# Values estimated by a neural network for materials that may not exist (not calculations)

Cs2Y2NpSe6 (C2/m) / ML-HSE06 hybrid DFT / estimated band gap: 2.5 eV
Fr3SrCr2O8H (C2/m) / ML-HSE06 hybrid DFT / estimated band gap: 3.6 eV
Cd3AsI3 (Im-3) / ML-HSEsol / estimated band gap: 2.2 eV
Tl11CuMo6O24 (P1) / ML-HSE06 hybrid DFT / estimated band gap: 2.9 eV